Approximate values: calculated results with some random noise added.

As for Sn substituting for Ge or Si at the interface of Ge grown on Si0.25Ge0.75(001) (1.59×10¹⁴ per cm²) (remark: the alloy is an ordered stand-in), the dopant energy at the interface relative to that in bulk Si0.25Ge0.75 with approximate HSE comes out at about 0.06 eV.
When Al- or Ga-site Be at the Al0.25Ga0.75N-on-GaN(0001) interface (0.95×10¹⁴ per cm²) is treated with approximate r²SCAN, the dopant energy at the interface relative to that in bulk Al0.25Ga0.75N is -0.10 eV.
Approximate HSE segregation energy relative to bulk germanium for the Li interstitial at the interface between Ge and the Si(111) substrate (1.95×10¹⁴ per cm²): about -0.06 eV.
In the approximate HSE description of the In0.25Ga0.75As/GaAs(001) heterostructure with an interfacial As atom replaced by S (1.56×10¹⁴ per cm²), the dopant energy at the interface relative to that in bulk GaAs is about -0.15 eV.
With exchange and correlation described by approximate r²SCAN, the dopant energy at the interface relative to that in bulk AlN for the AlN/GaN(0001) heterostructure with an interfacial N atom replaced by Sb (2.85×10¹⁴ per cm²) is -2.1 eV.
As for O as an interstitial at the interface of Si0.5Ge0.5 on Si(001) (1.69×10¹⁴ per cm²) (remark: the alloy is an ordered stand-in), the segregation energy relative to bulk silicon with approximate r²SCAN comes out at about -0.1 eV.
Question: For the AlAs/GaAs(001) heterostructure with an interfacial As atom replaced by O (1.56×10¹⁴ per cm²) (remark: a nearly equal site gives another shift), what is the dopant energy at the interface relative to that in bulk GaAs in approximate r²SCAN? Answer: about -1.03 eV.
Property: dopant energy at the interface relative to that in bulk In0.25Ga0.75N; system: C in place of N at the interface of In0.25Ga0.75N on GaN(0001) (2.85×10¹⁴ per cm²); approximate HSE value: 0.03 eV.
